Al2Zn2Tc2Ni3O13 (space group Pnnm) by ML-r2SCAN+U -> shear modulus 78 GPa
amorphous SiO2/HfO2 with an oxide layer of 50% La and 50% Nb by ML-DFT (r2SCAN) (remark: a learned potential made the glass; this method failed a lab check; the HfO2 is largely crystalline) -> threshold voltage shift ΔVth -0.374 V
hexagonal BN(0001)/rhombohedral La4Ti3O12(10-14) interface by ML-r2SCAN+rVV10 with HSE06 band edges -> valence band discontinuity ΔEv (positive if higher in the film) 0.10 eV
ZnSTe (Te content 62.5%)/In0.25Al0.75As0.875Sb0.125 heterojunction, (110) orientation, at the in-plane lattice constant of InP by ML-HSE06 with spin–orbit coupling (remark: this method failed a lab check) -> valence band discontinuity ΔEv (positive if higher in the first layer) -0.22 eV
60WO3–40SiO2 glass (mol%) by ML-r2SCAN+rVV10 (remark: a learned potential made the glass) -> volumetric mass density 4.34 g/cc
Bi(SO3)F (space group P21/m) by ML-DFT (r2SCAN) -> effective mass of a hole (m*h) 2.16 m_e
Sr16RuV7O32 (space group C2/m), (001) facet by ML-RPBE -> RPBE-calculated hydrogen adsorption energy ΔE_H* -0.31 eV
Mg0.87Ga0.13O0.426N0.426 glass by ML-r2SCAN+rVV10 (remark: a learned potential made the glass) -> volumetric mass density 3.17 g/cc
Fm-3m TiN(100) on Cmce FeSi2(110) by ML-r2SCAN+rVV10 with HSE06 band edges (remark: this method failed a lab check) -> n-type Schottky barrier height 1.15 eV
Ba2BiTe4Pd3 (space group Immm) by ML-DFT (r2SCAN) -> bulk resistivity at room temperature 89 micro-ohm cm
MgTbO(NpO4) (space group P21/c) by ML-DFT (r2SCAN) -> high-frequency dielectric constant 4.39
RbAgSe4 (space group P212121), Sb on Se's site by ML-r2SCAN+rVV10 with HSE06 band edges (remark: further charges may be stable) -> ε(0/1−) − Ev 1.07 eV
spinel Lu2MgSe4, (100) facet, from the bulk band edges by ML-r2SCAN+rVV10 -> valence band maximum below the vacuum level 6.00 eV
41.6Y2O3–40ZrO2–18.4Al2O3 glass (mol%) by ML-r2SCAN+rVV10 (remark: a learned potential made the glass) -> volumetric mass density 4.88 g/cc
1L-Sb2Te3 supported on AuAl2(111) by ML-r2SCAN+rVV10 -> work per unit area to rigidly separate the interface 0.79 J m⁻²
SrLa2Pd3S4 (space group I-42d) by ML-r2SCAN+rVV10 -> predicted energy band gap 1.17 eV